Estimates from a network trained on simulations for real and hypothetical materials.

Task: estimate the ML-r2SCAN result for monoclinic MgO4Se4ZnZr4 in Cm, monoclinic.
Answer: perceptual lightness L* 55.7

Task: estimate the ML-r2SCAN result for La2AgAl3 in P63/mmc.
Answer: perceptual lightness L* 83.0